Machine-learning estimates, not calculations

According to ML-r2SCAN+rVV10, the AuBr(001) (P4₂/ncm)/YSF(10-10) (P6₃/mmc) interface has an interfacial work of separation of 0.15 J m⁻².

According to ML-r2SCAN+rVV10, the VP(10-10) (P6₃/mmc)/Pd(100) (Fm-3m) interface has an interfacial work of separation of 3.72 J m⁻².

According to ML-r2SCAN+rVV10, the Li(100) (Im-3m)/CoSn(0001) (P6/mmm) interface has an interfacial work of separation of 1.99 J m⁻².

According to ML-r2SCAN+rVV10, the Yb(111) (Fm-3m)/Hf(0001) (P6₃/mmc) interface has an interfacial work of separation of 2.43 J m⁻².

According to ML-r2SCAN+rVV10, the MgH₂(100) (P4₂/mnm)/Ca₄As₂O(001) (I4/mmm) interface has an interfacial work of separation of 0.82 J m⁻².

According to ML-r2SCAN+rVV10, the ThP(100) (Fm-3m)/MoO₂(010) (P2₁/c) interface has an interfacial work of separation of 1.8 J m⁻².

At the ML-r2SCAN+rVV10 level, TiAl(101) in contact with MgGa₂O₄(001) (remark: this method failed a lab check: a work of adhesion's change between two substrates) shows an interfacial work of separation of 1.27 J m⁻².

At the ML-r2SCAN+rVV10 level, the Nb₂O₅(111) (C2/c)/Ca₂Si(011) (Pnma) interface shows an interfacial work of separation of 1.79 J m⁻².

At the ML-r2SCAN+rVV10 level, I4/mmm NbPd3(001) on Fm-3m TiC(100) shows an interfacial work of separation of 3.3 J m⁻².

According to ML-r2SCAN+rVV10, P63/mmc Be(10-11) on F-43m InSb(111)A (remark: this method failed a lab check: work of separation) has an interfacial work of separation of 1.23 J m⁻².

At the ML-r2SCAN+rVV10 level, the BaSe₃(101) (P-42₁m)/Li₂Se(111) (Fm-3m) interface shows an interfacial work of separation of 0.39 J m⁻².

At the ML-r2SCAN+rVV10 level, the PrMg(111) (Pm-3m)/CaTi₂O₄(001) (Cmcm) interface shows an interfacial work of separation of 1.81 J m⁻².